{"formula": "In2Ba3O5Se", "sg": "P4/mmm, tetragonal", "xc": "ML-r2SCAN meta-GGA", "elastic shear modulus [GPa]": 39}
{"formula": "Na2PtCuGa4Ge2", "sg": "I4/mmm", "xc": "ML-DFT (PBEsol)", "elastic shear modulus [GPa]": 26}
{"formula": "YMg7Zr20Sb3C22", "sg": "P3m1", "xc": "ML-r2SCAN meta-GGA", "elastic shear modulus [GPa]": 98}
{"formula": "Rh15IrSi8", "sg": "P-42m", "xc": "ML-r2SCAN meta-GGA", "elastic shear modulus [GPa]": 86}